Approximate values from a learned model for known or invented materials:

Compound, Space group, System, Theory, Ionization energy [eV]
BeGa2O4, R-3, "(11-26) surface, from the bulk band edges", ML-HSE06, 8.43
MgCO3, R-3, "(0001) surface, from the bulk band edges", ML-r²SCAN, 6.66